Estimates from a network trained on simulations for possibly hypothetical materials (not simulated directly)

When amorphous S-Al-Ge (23 at.% Al and 17 at.% Ge, balance S) is calculated with ML-r²SCAN+D3 (remark: a learned potential made the glass), the energy of formation (E_form) is -0.8 eV/atom.
When LiSiO4H3 in No. 7 is calculated with ML-r²SCAN+U, the hole effective mass m_p* is 9 mₑ.
When Hf3Ga4O12 in No. 12 (temperature: 300) is calculated with ML-r2SCAN, the r2SCAN-BTE orientationally averaged lattice thermal conductivity at room temperature in the isotopically pure limit is 9 W/m·K.
When monolayer BiOCl on graphite is calculated with ML-r²SCAN+rVV10 with HSE06 band edges (remark: this method failed a lab check), the Schottky barrier Φ_n is 0.0 eV.
We ran ML-r2SCAN on Sb2CNO6 in P212121 and found that its hole effective mass m_p* is 3 mₑ.
We ran ML-r²SCAN+D3 on amorphous Al8Ga13Ge79 (remark: a learned potential made the glass) and found that its energy of formation (E_form) is -0.3 eV/atom.
We ran ML-r²SCAN with HSE06 band edges on the point defect P_Ge in ZrCaGeO5 in No. 2 (Δμ at the growth limit of lowest defect ΔH_f) (remark: further charges may be stable) and found that its formation energy ΔE_f with the Fermi level at the center of the bandgap is -0.5 eV.
We ran ML-r2SCAN on Ti3NbO7N in Cm and found that its estimated bandgap energy is 2.1 eV.
We ran ML-r2SCAN on a-Zr18Al11.3Si6O64.8 (remark: a learned potential made the glass) and found that its zero-frequency dielectric constant is 14.
We ran ML-HSE06 + spin-orbit coupling on Al0.1875Ga0.8125As0.4375P0.5625/In0.5625Al0.4375P on GaAs(001) (remark: this method failed a lab check) and found that its valence band step from In0.5625Al0.4375P to Al0.1875Ga0.8125As0.4375P0.5625 is 0.4 eV.
We ran ML-r2SCAN on a (100) slab of CuIrB in No. 43 and found that its E_surf is 1.9 J m-2.
When the point defect Vac_Pr^0 in Ir4Pr3Si4 in No. 71 (Pr-rich) is calculated with ML-r2SCAN, the ΔE_f is 4.4 eV.
We ran ML-r²SCAN+rVV10 on NaAsTe3 in P1 and found that its estimated bandgap energy is 0.6 eV.
We ran ML-r2SCAN on a dilute solid solution of magnesium in Zr in No. 191 and found that its impurity solution energy relative to its pure element is 0.3 eV.
We ran ML-r2SCAN on amorphous S-Ge-Te (27 at.% Ge and 24 at.% Te, balance S) (remark: a learned potential made the glass) and found that its zero-frequency dielectric constant is 9.
When a neutral In vacancy in LiInTeS in I212121 (In-rich) is calculated with ML-r2SCAN, the ΔE_f is 3.7 eV.
We ran ML-r2SCAN on Sc4Pd3Ge in R-3m and found that its Drude plasma energy ħΩ_p is 4.3 eV.
When the a-SiO2/a-HfO2 interface with Tc–Rb oxide interlayer (cation ratio 50:50) is calculated with ML-r2SCAN (remark: a learned potential made the glass; this method failed a lab check; the HfO2 is largely crystalline), the V_th shift is -1.18 V.
When Pbam PbZrO3(001) on Pm-3m KMgF3(100) is calculated with ML-r²SCAN+rVV10 with HSE06 band edges, the valence band step from KMgF3 to PbZrO3 is 3.8 eV.
We ran ML-r²SCAN+rVV10 on the PbSe(100)/CdTe(110) interface, lattice match 2 (remark: this method failed a lab check) and found that its ideal work of separation is 0.3 J m-2.
When Al2SeO6 in No. 157 is calculated with ML-r2SCAN, the r2SCAN-BTE orientationally averaged lattice thermal conductivity at room temperature in the isotopically pure limit is 28 W/m·K.
When Mo5Ge3C in No. 193 is calculated with ML-r2SCAN, the shear modulus is 103 GPa.
When a (102) slab of Ca2SeS in No. 122 is calculated with ML-r2SCAN, the VBM depth below vacuum is 5.2 eV.
When Na2RbPS4 in No. 114 is calculated with ML-HSE06, the estimated bandgap energy is 3.6 eV.
We ran ML-r²SCAN and r²SCAN+rVV10 on BeZn2Te3 in No. 9 and found that its electronic dielectric constant is 7.6.
When amorphous Te-Ge-Sb-Ga (32 at.% Ge, 14 at.% Sb and 8 at.% Ga, balance Te) is calculated with an ML model of a learned potential, the mass per unit volume is 5.5 g/cm³.
When CdS(0001) contacted by Sc3RuC4 is calculated with ML-r²SCAN with HSE06 band edges (remark: this method failed a lab check), the Schottky barrier Φ_n is -0.3 eV.
When O-terminated diamond(110) contacted by OsO2 is calculated with ML-r2SCAN, the interface energy is -0.5 J m-2.
When a (10-10) slab of FeYSb2O6 in No. 163 is calculated with ML-r²SCAN+U, the VBM depth below vacuum is 5.6 eV.
When CdS0.75Te0.25/In0.1875Al0.75Ga0.0625As0.5Sb0.5 on GaAs0.3125Sb0.6875(001) is calculated with ML-HSE06 + spin-orbit coupling (remark: this method failed a lab check), the valence band step from In0.1875Al0.75Ga0.0625As0.5Sb0.5 to CdS0.75Te0.25 is -0.8 eV.
We ran ML-r2SCAN on Pd9Al2Sb in P4/mmm and found that its Drude plasma energy ħΩ_p is 3.3 eV.
When a (11-1) slab of Fe3Nb4Mn9 in No. 6 is calculated with ML-r2SCAN, the WF is 3.9 eV.